These calculated values have been blurred a little, so none is exact.

For the O_i–O_i complex in ferroelectric orthorhombic HfO2 (remark: O_i–O_i(-4) may not be converged), the binding energy of the complex (E_F at midgap, > 0 is attractive) expected from approximate DFT-HSE06 is 0.2 eV.
The short answer is that the approximate DFT-r2SCAN binding energy of the complex (Li_Be⁻¹ + V_O⁻² → (Li_Be-V_O)⁻³, > 0 is attractive) for the Li_Be–V_O complex in wurtzite BeO (P63mc) (remark: Li_Be–v_O(-3) is lower with its parts further apart) is about -0.8 eV.
Based on approximate DFT-HSE06, the binding energy of the complex (Si_Al⁻¹ + Si_Al⁺¹ → (Si_Al-Si_Al)⁰, > 0 is attractive) for the Si_Al–Si_Al complex in AlN is estimated at about 0.71 eV.
Next is the N_O–H_i complex in α-SnO (P4/nmm), where approximate DFT-r2SCAN puts the binding energy of the complex (N_O⁻¹ + H_i⁺¹ → (N_O-H_i)⁰, > 0 is attractive) at about 0.80 eV.
In approximate DFT-r2SCAN, the binding energy of the complex (Si_Al⁺¹ + Te_As⁺¹ → (Si_Al-Te_As)⁺², > 0 is attractive) associated with the Si_Al–Te_As complex in AlAs is -0.79 eV.
Within approximate PBE0, the binding energy of the complex (Ga_Si⁻¹ + Hf_Si⁰ → (Ga_Si-Hf_Si)⁻¹, > 0 is attractive) for the Ga_Si–Hf_Si complex in alpha-quartz SiO2 (P3221) (remark: Ga_Si–Hf_Si(-1) is lower with its parts further apart) comes to about -0.5 eV.
The approximate DFT-r2SCAN prediction for the binding energy of the complex (Ag_Cd⁻¹ + V_Cd⁻¹ → (Ag_Cd-V_Cd)⁻², > 0 is attractive) of the Ag_Cd–V_Cd complex in CdTe (remark: Ag_Cd–v_Cd can rearrange into a lower defect) is -0.03 eV.
Going by approximate DFT-HSE06, the binding energy of the complex (E_F at the VBM, > 0 is attractive) for Ge on Si's site next to S on C's site in 4H-SiC (P63mc) should be about 0.36 eV.
The predicted binding energy of the complex (Ba_Hf⁻² + Y_Hf⁻¹ → (Ba_Hf-Y_Hf)⁻³, > 0 is attractive) for the Ba_Hf–Y_Hf complex in monoclinic HfO2, using approximate DFT-r2SCAN, is about -0.3 eV.
With the approximate DFT-r2SCAN functional, the binding energy of the complex (O_i⁻² + O_i⁰ → (O_i-O_i)⁻², > 0 is attractive) for the O_i–O_i complex in β-Ga2O3 works out to 1.37 eV.
For reference, the approximate DFT-HSE06 binding energy of the complex (Nb_W⁻¹ + V_W⁻² → (Nb_W-V_W)⁻³, > 0 is attractive) for Nb on W's site next to a vacancy of W in 2H-WS2 (P63/mmc) (remark: Nb_W–v_W(-3) may not be converged) is -0.17 eV.
Property: binding energy of the complex (Ca_Al⁺¹ + Y_Al⁰ → (Ca_Al-Y_Al)⁺¹, > 0 is attractive); system: the Ca_Al–Y_Al complex in alpha-Al2O3; approximate DFT-r2SCAN value: 0.44 eV.
If you need the binding energy of the complex (Fermi level at the host's own trapped hole's level, > 0 is attractive) for La on Hf's site next to Ti on Hf's site in HfZrO4 (Pc, an ordered alloy) (remark: the host may rearrange around La_Hf–Ti_Hf(+2); the host may rearrange around La_Hf(+2); the host may rearrange around Ti_Hf(+2)), approximate DFT-HSE06 gives about 0.4 eV.
Within the approximate DFT-r2SCAN approximation, the binding energy of the complex (Zn_Al⁻¹ + Cu_i⁺² → (Zn_Al-Cu_i)⁺¹, > 0 is attractive) for the Zn_Al–Cu_i complex in corundum (Al2O3) (remark: Zn_Al–Cu_i can rearrange into a lower defect) takes the value 1.0 eV.
For a vacancy of La next to interstitial H in rhombohedral LaAlO3 (R-3c) (remark: the host may rearrange around v_La–H_i(+2); a lower state of v_La–H_i(+2) may be missing), the binding energy of the complex (E_F at the VBM, > 0 is attractive) at the approximate DFT-HSE06 level of theory is about 1.5 eV.
